Estimated by a model fitted to DFT

surrogate HSE06 run on InGaZnO4 (space group P2/m), Ti_In-Ti_In complex, an ordered alloy finished: neutral binding energy = -0.19 eV
ML-predicted HSE06 run on monoclinic HfO2 (space group P21/c), Re atom occupying a Hf site next to an extra, interstitial Cu atom finished: Fermi-level-dependent binding energy at mid-gap = 0.21 eV
surrogate HSE06 run on wurtzite ZnO, interstitial H next to interstitial Li finished: stabilization energy of the pair in H_i(+1) + Li_i(+1) → H_i–Li_i(+2) = -0.34 eV
ML-predicted HSE06 run on zinc-blende ZnTe, complex of an As_Zn substitution and P at a Te site finished: binding energy with the Fermi level at the conduction band's bottom = -0.14 eV
estimated HSE06 run on alpha-Al2O3, Se substituting for O next to Zn on the Al site finished: binding energy, neutral complex from neutral partners = 1.91 eV
surrogate HSE06 run on zinc-blende InP, molybdenum at an indium site next to interstitial carbon finished: fixed-charge binding energy for Mo_In(+1) + C_i(+1) → Mo_In–C_i(+2) = 0.75 eV
surrogate HSE06 run on zinc-blende CdTe, one Re atom in place of a host Cd atom and the C-on-Te substitution side by side finished: pair binding energy for a Fermi level at mid-gap = 0.77 eV
estimated HSE06 run on tetragonal rutile SnO2, phosphorus atom occupying an oxygen site next to scandium replacing a tin atom finished: binding energy in the neutral charge state = 1.93 eV
surrogate HSE06 run on C (space group Fd-3m), Cr at an interstitial site adjacent to a single As atom replacing C finished: pair binding energy (As_C(0) + Cr_i(-1) → As_C–Cr_i(-1)) = 3.19 eV
estimated HSE06 run on Hf0.5Zr0.5O2 in hafnia's polar orthorhombic form, with Hf and Zr in alternate (001) planes, Cu on Hf's site next to N on O's site finished: binding energy, neutral complex from neutral partners = 3.43 eV
ML-predicted HSE06 run on rutile TiO2, Ga on O's site next to interstitial Co finished: binding energy (positive if they attract) (Ga_O(+5) + Co_i(+3) → Ga_O–Co_i(+8)) = -0.5 eV
surrogate HSE06 run on β-Si3N4, Mg_Si-Fe_i pair finished: pair binding energy (Mg_Si(-2) + Fe_i(0) → Mg_Si–Fe_i(-2)) = 0.45 eV
estimated HSE06 run on diamond cubic Si (space group Fd-3m), Ge_Si-V_Si complex finished: binding energy for Ge_Si(0) + v_Si(+1) → Ge_Si–v_Si(+1) = 0.5 eV
estimated HSE06 run on germanium, interstitial Co next to interstitial Cu finished: binding energy (positive if they attract) (Co_i(+1) + Cu_i(+1) → Co_i–Cu_i(+2)) = -0.13 eV
ML-predicted HSE06 run on CuAu-type InGaAs2, Si_In substitution beside C substituting for In, an ordered alloy finished: binding energy for E_F pinned at the valence band's top = -0.18 eV
ML-predicted HSE06 run on ZrSiO4 (space group I41/amd), C in place of one Si atom paired with Li replacing a Zr atom finished: association energy for C_Si(0) + Li_Zr(-3) → C_Si–Li_Zr(-3) = 0.34 eV
estimated HSE06 run on zinc-blende SiGe (space group F-43m), complex of Ru replacing a Si atom and a Be atom at an interstitial site, an ordered alloy finished: binding energy (positive if they attract) (Ru_Si(0) + Be_i(0) → Ru_Si–Be_i(0)) = 0.67 eV
ML-HSE06 run on B1 MgO, Zn replacing a Mg atom paired with a Be_i interstitial finished: binding energy (positive if they attract) (Zn_Mg(0) + Be_i(+1) → Zn_Mg–Be_i(+1)) = 1.05 eV
ML-estimated HSE06 run on wurtzite GaN, Nb_Ga substitutional defect as a nearest neighbour of Cl at a site normally held by N finished: binding energy (attraction positive) for Cl_N(+2) + Nb_Ga(+1) → Cl_N–Nb_Ga(+3) = -0.79 eV
estimated HSE06 run on zinc-blende GaP (space group F-43m), Se on the P sublattice with one S atom in place of a host P atom as its nearest neighbour finished: pair binding energy for a Fermi level at the conduction band's bottom = -0.23 eV
ML-estimated HSE06 run on monoclinic ZrO2 (space group P21/c), Li interstitial beside a missing Zr atom finished: binding energy (positive if they attract) (between neutral defects) = 5.22 eV
estimated HSE06 run on beta-Ga2O3 (space group C2/m), Mo_Ga-O_i pair finished: charge-neutral pair binding energy = 1.49 eV
surrogate HSE06 run on 4H-SiC, Ni atom at an interstitial site beside an Au_Si substitution finished: binding energy evaluated at the valence band's top = 1 eV
ML-HSE06 run on α-quartz SiO2, As_Si-Si_i complex finished: neutral binding energy = 3.59 eV